Estimated by a model fitted to DFT

Q: What does ML-estimated HSE06 hybrid DFT give for a pair made of B-site Ag and a N-on-B antisite (Ag_B–N_B) in h-boron nitride (P63/mmc, No. 194)?
A: The pair binding energy for Ag_B[+] + N_B[+] → (Ag_B–N_B)[2+] (positive = bound) is 1.47 eV.

Q: What does ML-estimated HSE06 hybrid DFT give for a pair made of C-site N and C-site Sr (N_C–Sr_C) in 4H-silicon carbide?
A: The pair binding energy for N_C[+] + Sr_C[0] → (N_C–Sr_C)[+] (positive = bound) is 0.89 eV.

Q: What does estimated HSE06 hybrid DFT give for K on Sn's site next to interstitial Co in alpha-SnO (P4/nmm)?
A: The pair binding energy for EF at the CBM (positive = bound) is 0.42 eV.

Task: estimate the ML-estimated HSE06 hybrid DFT result for Ba on Hf's site next to La on Hf's site in monoclinic HfO2 (P21/c).
Answer: pair binding energy for Ba_Hf[+] + La_Hf[0] → (Ba_Hf–La_Hf)[+] (positive = bound) 0.46 eV

Q: What does ML-HSE06 hybrid DFT give for C on N's site next to Mn on Al's site in wurtzite AlN (P63mc)?
A: The pair binding energy for neutral defects (positive = bound) is 1.32 eV.

Q: What does estimated HSE06 hybrid DFT give for a pair made of Ga-site Ca and F in an interstitial position (Ca_Ga–F_i) in beta-gallium oxide?
A: The pair binding energy for EF at midgap (positive = bound) is 0.27 eV.

Q: What does ML-predicted HSE06 hybrid DFT give for a pair made of Si-site Al and O-site N (Al_Si–N_O) in α-quartz silica?
A: The pair binding energy for Al_Si[+] + N_O[+] → (Al_Si–N_O)[2+] (positive = bound) is 2.66 eV.

Q: What does surrogate HSE06 hybrid DFT give for a pair made of Ge-site Mo and K in an interstitial position (Mo_Ge–K_i) in alpha-quartz germanium dioxide (P3121, No. 152)?
A: The pair binding energy for neutral defects (positive = bound) is 0.71 eV.